Surrogate-model predictions

Task: estimate the estimated HSE06 result for Lu on Hf's site next to Mo on Hf's site in HfO2 (Pca21).
Answer: binding energy (positive if they attract) (Lu_Hf(-1) + Mo_Hf(-4) → Lu_Hf–Mo_Hf(-5)) -0.41 eV

Q: What does ML-predicted HSE06 give for Si on Ce's site next to interstitial Li in ceria (CeO2) (Fm-3m) (remark: shallow levels aren't counted)?
A: The transition level above valence band (+2/+1) is 0.73 eV.

Q: What does ML-predicted HSE06 give for the selenium-vacancy pair (Se_O–V_Y) in cubic Y2O3?
A: The binding energy (positive if they attract) (Fermi level at the conduction band's bottom) is 1.18 eV.

Task: estimate the estimated HSE06 result for the palladium-antimony pair (Pd_Si–Sb_Si) in Si.
Answer: binding energy (positive if they attract) (Pd_Si(0) + Sb_Si(+1) → Pd_Si–Sb_Si(+1)) 0.23 eV